Estimates, from a fitted model

For each compound: ML-estimated Debye temperature [kelvin]; ML-estimated Vickers hardness [GPa]; ML-estimated coefficient of linear thermal expansion [10⁻⁶/K]; ML-estimated thermal conductivity k [W/m·K]; ML-estimated enthalpy of formation [eV per atom]
TaPtP: 300 9.2 8.0 7.0 -0.75
SrAg2SnSe4: 164 1.28 15.4 0.494 -0.78
NbPOs: 385 10.1 7.1 10.4 -0.73
TeTiSb0.85Mo0.15: 282 3.59 12.7 1.77 -0.62
Ti0.92Al0.08AsRh: 370 6.4 10.2 4.67 -0.91
Ta3Si: 283 13.3 6.3 12.5 -0.35
Mn3PtCl: 272 3.24 15.5 9.4 -0.63
IrC2: 425 21.6 4.6 50.1 0.34
Cu0.99Co0.01MnSb: 264 3.04 14.4 3.27 -0.10
CoBiPd: 191 2.51 16.0 13.0 -0.06
tetragonal Sr2Be3P2O2 (I4/mmm, tetragonal): 491 8.2 11.6 4.56 -1.85
Yb2Pt3B: 212 6.7 10.9 17.5 -0.96
Ta0.75Zr0.25: 203 3.20 6.6 20.0 -0.04
InCu5: 293 3.70 16.9 126 -0.03
CeNiPb2: 183 2.14 15.9 13.1 -0.49
Sr2Mn2CdAs2O2: 244 4.06 15.3 2.20 -1.56
LaNi4.93Al0.07: 364 4.86 12.0 33.2 -0.27
LaPtIn2: 211 3.23 14.4 15.1 -0.82
Mn3In2: 289 3.23 18.4 7.8 -0.03
NbSiNi2: 297 7.4 10.9 10.0 -0.56
Li0.92Ag0.08Br: 234 0.330 46.2 0.88 -1.71
Cr2SnN: 368 3.69 12.4 12.9 -0.33
Sr2Si0.8Ge0.2: 238 1.82 17.3 0.80 -0.45
GdIrSi5: 386 8.1 9.3 11.6 -0.56
LiCuSi: 458 5.8 18.1 48.3 -0.21
Li2In3Si: 228 2.54 23.0 22.9 -0.22
YCoC: 411 8.3 7.2 9.1 -0.42
Al3TeO7: 742 14.5 6.5 8.5 -2.70
Zr0.9Dy0.1C0.87: 639 21.7 6.9 22.4 -1.02
tetragonal LaFe0.9312C0.0388Sb2 (P4/nmm, tetragonal): 244 2.87 14.6 3.71 -0.71
Hf0.12Ta0.88: 242 1.77 6.7 32.2 -0.04
PtBi4: 122 1.45 15.0 8.7 -0.15